Estimated by a model fitted to DFT

Within estimated HSE06, a complex of Y substituting for Hf and one Si atom in place of a host O atom at nearest-neighbour separation in monoclinic HfO2 in P21/c (remark: shallow levels aren't counted) is found to have a -2/-3 ionization level above the VBM of 3.86 eV.